Estimates, from a fitted model

# ML-estimated band-gap energy [eV]; ML-estimated volume per atom [Å³]; ML-estimated highest zone-centre phonon frequency [cm⁻¹]; ML-estimated heat of formation [eV/atom]
Al0.96In0.04PO4 7.81, 13.03, 1208, -2.97
Br4CdRb2 4.14, 36.6, 174, -1.67
Bi2Sr3Ba6Se4O24 3.40, 16.49, 840, -2.22
Er0.1In0.9Sb2S4Cl 1.78, 24.3, 337, -0.58
VLiBr2O8 2.71, 13.85, 965, -0.75
La0.8Sr0.2CuSeO 2.49, 18.05, 456, -2.14
Ca3Cu2Br0.15Cl1.85O4 1.43, 14.66, 609, -2.28
Na2ReH9 5.43, 9.89, 1998, -0.18
AsTeRu 0.80, 19.38, 311, -0.41
Ge0.29Pb0.71Se 0.34, 27.4, 86.7, -0.44
AgSn0.6Sb0.4Se2 0.81, 24.8, 202, -0.28
CuC0.93S0.952N0.952Br0.07 3.82, 17.16, 2143, 0.15
PbCu3TiSe4 1.33, 22.1, 315, -0.57
Er7In8S22 1.98, 23.0, 341, -1.49
HgI0.75Br0.25Cl 2.99, 32.9, 298, -0.58
Sr3Cr2Ge3O12 3.00, 12.60, 819, -2.59
CdIn2Se3.06S0.94 1.88, 27.6, 293, -0.69
Ag2NiSnSe4 0.85, 24.2, 247, -0.28
Rb0.01K0.99InSn2S6 2.22, 25.7, 361, -0.78
K2PdC1.97N0.03 2.56, 24.0, 1919, -0.04
Ga3Ag0.85Cu0.15O5 3.33, 11.67, 784, -1.88
CsHf0.65W1.35O6 3.51, 15.97, 988, -2.64
Mn4Ti2Y2BaS16 0.82, 20.8, 435, -1.40
HgCa2As2 0.85, 25.1, 227, -0.92
Sn2Sr5SeS8 2.49, 26.3, 356, -1.75
ZnSb2Ag2Se6 1.26, 25.3, 234, -0.29
NaNbSnS4 1.51, 22.7, 392, -0.95
Zn2Mg3Ge2P6 1.55, 20.2, 405, -0.45
Tl0.4Na0.6ClO3 5.67, 15.38, 990, -0.57
O0.08C3.92H10 8.64, 7.87, 3297, -0.11
KMgN 1.84, 16.91, 506, -0.45
In2FeS3.2Te0.8 1.32, 24.8, 353, -0.64